ML-r2SCAN+U predicts that BiCrO4 (P-1) has a separation of the two highest valence bands in the VBM spin channel of 0.127 eV.

ML-DFT (r2SCAN) gives Y2Te3O12 (Pbcn) a C13 of 51 GPa.

ML-DFT (r2SCAN) predicts that Ta₄ZnGeC₂ (Pmmm) has a resistivity–mean free path product along the worst axis of 31.0 ×10⁻¹⁶ Ω m².

ML-r2SCAN+U+rVV10 predicts that WO₃N₂H₄ (P3₂21) has a hydrostatic pressure coefficient of the energy gap of -43 meV/GPa.

ML-r2SCAN+rVV10 gives Mg₂Al₂Se₅ (P3̄m1) a predicted volume deformation potential of the minimum direct band gap of -2.53 eV.

ML-DFT (r2SCAN) predicts that LaY₂In₃ (P4/mmm) has a D(EF) of 0.491 per eV per atom.

ML-DFT (r2SCAN) predicts that CaLa₅Ga₆ (Cmmm) has a plasmonic quality factor −ε1/ε2 at 633 nm of 0.19.

ML-DFT (r2SCAN) predicts that YSc₃Al₄Bi₂O₁₅ (P2₁) has a vibrational free energy F_vib at T = 50 K of 72.4 meV/atom.